# A fitted model's guesses for real and hypothetical materials (not simulated directly)

With ML-DD-RSH-CAM, we obtain for Zr$_{\mathrm{Y}}$ in Y$_3$ScO$_6$ (yttrium scandium oxide) (R$\bar{3}$) (remark: further charges may be stable) an E(0/+1) - E$_{VBM}$ of 6.60 eV. With ML-HSE06, we obtain for Mn substituting for Y in yttrium oxide Y2O3 (No. 206) (remark: further charges may be stable) an E(0/+1) - E$_{VBM}$ of 1.69 eV. Calculations on Fe$_{\mathrm{Si}}$ in Cu$_2$ZnSiTe$_3$S (Cm) with ML-HSE06 (remark: further charges may be stable) yield an E(0/+1) - E$_{VBM}$ of 0.01 eV. Calculations on Ba$_{\mathrm{i}}$ in Ba$_{12}$SrCa$_3$O$_{16}$ (barium strontium calcium oxide) (P4mm) with ML-HSE06 (remark: further charges may be stable) yield an E(0/+1) - E$_{VBM}$ of 3.42 eV. Calculations on H$_{\mathrm{i}}$ in dialuminium titanium pentaoxide (Cmcm) with ML-HSE06 (remark: further charges may be stable) yield an E(0/+1) - E$_{VBM}$ of 3.69 eV. Calculations on Rb$_{\mathrm{Sr}}$ in Sr$_6$SeS$_5$ (C2/m) with ML-HSE06 (remark: further charges may be stable) yield an E(0/+1) - E$_{VBM}$ of 0.03 eV. With ML-HSE06, we obtain for Ga on Cd's site in AgCd2GaTe4 (Pmn21) (remark: further charges may be stable) an E(0/+1) - E$_{VBM}$ of 1.38 eV. Calculations on K on Ba's site in BaMgTe2 (Pnma) with ML-r2SCAN+rVV10 with HSE06 band edges (remark: further charges may be stable) yield an E(0/+1) - E$_{VBM}$ of 0.10 eV. Calculations on S$_{\mathrm{Sc}}$ in CuScZrS$_4$ (copper scandium zirconium sulfide) (Imma) with ML-r2SCAN+rVV10 with HSE06 band edges (remark: further charges may be stable) yield an E(0/+1) - E$_{VBM}$ of 0.52 eV. With ML-r2SCAN+rVV10 with HSE06 band edges, we obtain for W$_{\mathrm{Nb}}$ in K$_3$NbSe$_4$ (potassium niobium selenide) (Pnma) (remark: further charges may be stable) an E(0/+1) - E$_{VBM}$ of 1.68 eV. With ML-r2SCAN with HSE06 band edges, we obtain for F$_{\mathrm{O}}$ in Ag$_2$ScInO$_4$ (silver scandium indium oxide) (P$\bar{3}$m1) (remark: further charges may be stable) an E(0/+1) - E$_{VBM}$ of 2.11 eV. Calculations on Co$_{\mathrm{Mg}}$ in CaTi2O4-type magnesium aluminium oxide with ML-HSE06 (remark: further charges may be stable) yield an E(0/+1) - E$_{VBM}$ of 1.60 eV. Calculations on Y on Al's site in Y3Al5O12 (Ia-3d) with ML-r2SCAN with HSE06 band edges (remark: further charges may be stable) yield an E(0/+1) - E$_{VBM}$ of 0.87 eV. Calculations on Ge on In's site in In2O3 (Ia-3) with ML-r2SCAN with HSE06 band edges (remark: further charges may be stable) yield an E(0/+1) - E$_{VBM}$ of 2.57 eV. With ML-r2SCAN with HSE06 band edges, we obtain for F$_{\mathrm{O}}$ in dirhodium trioxide (Pnma) (remark: further charges may be stable) an E(0/+1) - E$_{VBM}$ of 1.89 eV. With ML-HSE06, we obtain for Zn on Cu's site in NaCuZrS3 (Cmcm) (remark: further charges may be stable) an E(0/+1) - E$_{VBM}$ of 1.40 eV. With ML-r2SCAN with HSE06 band edges, we obtain for C$_{\mathrm{O}}$ in CaGa$_4$O$_7$ (calcium gallium oxide) (Pmn2$_1$) (remark: further charges may be stable) an E(0/+1) - E$_{VBM}$ of 2.80 eV. With ML-r2SCAN with HSE06 band edges, we obtain for interstitial O in CaGeB2O6 (C2/c) (remark: further charges may be stable) an E(0/+1) - E$_{VBM}$ of 1.15 eV. Calculations on N$_{\mathrm{O}}$ in SnSe$_2$O$_5$ (C2/c) with ML-HSE06 (remark: further charges may be stable) yield an E(0/+1) - E$_{VBM}$ of 0.67 eV. Calculations on F$_{\mathrm{Fe}}$ in CsFe$_4$Se$_4$ (cesium iron selenide) (Amm2) with ML-HSE06 (remark: further charges may be stable) yield an E(0/+1) - E$_{VBM}$ of 0.37 eV. With ML-DD-RSH-CAM, we obtain for Ca$_{\mathrm{Na}}$ in Na$_3$Li$_2$ReO$_6$ (sodium lithium rhenium oxide) (C2/m) (remark: further charges may be stable) an E(0/+1) - E$_{VBM}$ of 3.93 eV. Calculations on interstitial Nb in InNbO3 (R-3) with ML-HSE06 (remark: further charges may be stable) yield an E(0/+1) - E$_{VBM}$ of 0.90 eV. With ML-r2SCAN+rVV10 with HSE06 band edges, we obtain for N$_{\mathrm{i}}$ in Mg$_3$BiN (magnesium bismuth nitride) (Pm$\bar{3}$m) (remark: further charges may be stable) an E(0/+1) - E$_{VBM}$ of 0.45 eV. Calculations on As$_{\mathrm{Se}}$ in Ag$_3$AsSe$_4$ (Pmn2$_1$) with ML-DD-RSH-CAM (remark: further charges may be stable) yield an E(0/+1) - E$_{VBM}$ of 0.20 eV. Calculations on F$_{\mathrm{O}}$ in GdV$_3$O$_9$ (gadolinium vanadium oxide) (C2/c) with ML-HSE06 (remark: further charges may be stable) yield an E(0/+1) - E$_{VBM}$ of 2.63 eV. With ML-r2SCAN with HSE06 band edges, we obtain for H$_{\mathrm{i}}$ in TiGeO$_4$ (F$\bar{4}$3m) (remark: further charges may be stable) an E(0/+1) - E$_{VBM}$ of 4.11 eV. Calculations on C$_{\mathrm{Se}}$ in AgScP$_2$Se$_6$ (P$\bar{3}$1c) with ML-HSE06 (remark: further charges may be stable) yield an E(0/+1) - E$_{VBM}$ of 0.39 eV. With ML-HSE06, we obtain for Sr$_{\mathrm{i}}$ in SrFe$_2$O$_4$ (strontium iron oxide) (Pna2$_1$) (remark: further charges may be stable) an E(0/+1) - E$_{VBM}$ of 3.85 eV. Calculations on In$_{\mathrm{Ag}}$ in AgHg$_2$InTe$_4$ (silver mercury indium telluride) (Pmn2$_1$) with ML-r2SCAN with HSE06 band edges (remark: further charges may be stable) yield an E(0/+1) - E$_{VBM}$ of 0.55 eV. Calculations on Zr on Lu's site in BaSr3Lu2Ru2O12 (P-1) with ML-DD-RSH-CAM (remark: further charges may be stable) yield an E(0/+1) - E$_{VBM}$ of 2.88 eV. Calculations on V$_{\mathrm{O}}$ in Gd$_4$O$_4$Se$_3$ (Cm) with ML-r2SCAN with HSE06 band edges (remark: further charges may be stable) yield an E(0/+1) - E$_{VBM}$ of 1.38 eV. With ML-HSE06, we obtain for I$_{\mathrm{Te}}$ in BaSc$_2$Te$_4$ (barium scandium telluride) (Pnma) (remark: further charges may be stable) an E(0/+1) - E$_{VBM}$ of 1.02 eV.